Calculated results with some random noise added

approximate hybrid DFT (HSE06) gives N on O's site next to S on O's site in monoclinic HfO2 (space group P21/c) (remark: N_O–S_O(+7) has rearranged away from the named sites; N_O–S_O(+7) may not be converged; the host may rearrange around N_O(+3); a level of N_O–S_O may be missing) a pair binding energy (isolated defects minus complex) for N$_{\mathrm{O}}$ (q = +3) + S$_{\mathrm{O}}$ (q = +4) -> (N$_{\mathrm{O}}$-S$_{\mathrm{O}}$) (q = +7) of 1.69 eV.